P-3m1 SrMg2Bi2(0001) on P-3m1 ZrS2(0001) was studied in ML-r²SCAN+rVV10 with HSE06 band edges, where its barrier height for holes going from SrMg2Bi2 to ZrS2 equals 1.8 eV.

Within ML-r²SCAN+rVV10 with HSE06 band edges, P-3m1 Ho2O2Se(0001) on Pc Ag2ZnSiS4(010) (remark: 4f levels left out) is found to have a barrier height for holes going from Ho2O2Se to Ag2ZnSiS4 of 0.8 eV.